Machine-learning estimates, not calculations

crystal	symmetry	system	theory	remark	result
α-Al2O3	-	nearest-neighbour pair of Y on the Al sublattice and Al at a site normally held by O	ML-estimated HSE06	shallow levels aren't counted	0/-1 thermodynamic level (from VBM) 5 eV
hexagonal La2O3	P-3m1	complex of calcium substituting for lanthanum and substitutional fluorine on the oxygen sublattice	ML-estimated HSE06	shallow levels aren't counted	thermodynamic +1/0 level above the valence band 0.54 eV
monoclinic HfO2	-	vacant hafnium site beside aluminum substituting for hafnium	ML-predicted HSE06	shallow levels aren't counted	thermodynamic charge transition level (-3/-5) from the valence band 2.46 eV
Hf0.5Zr0.5O2 in hafnia's polar orthorhombic form, with Hf and Zr in alternate (001) planes	-	Be on Zr's site next to Si on Zr's site	estimated HSE06	shallow levels aren't counted	0/-2 ionization level above the VBM 1.53 eV
wurtzite GaN	-	substitutional Ge on the Ga site with the Na-on-Ga substitution as its nearest neighbour	ML-estimated HSE06	shallow levels aren't counted	position of the +1/0 level above the VBM 0.24 eV
diamond cubic Si	Fd-3m	one Pd atom in place of a host Si atom with Sn substituting for Si as its nearest neighbour	estimated HSE06	shallow levels aren't counted	(+1/0) level measured from the valence band maximum 0.36 eV
β-Ga2O3	-	first-neighbour pair formed by Ca on the Ga sublattice and an extra C atom between lattice sites	estimated HSE06	shallow levels aren't counted	position of the 0/-1 level above the VBM 3.64 eV
alpha-quartz SiO2	-	C on O's site next to Se on O's site	surrogate HSE06	shallow levels aren't counted	ε(+3/+2) − E_V 0.11 eV
4H-SiC	P63mc	Se at a site normally held by Si next to an interstitial H atom	surrogate HSE06	shallow levels aren't counted	(+1/0) level measured from the valence band maximum 2.54 eV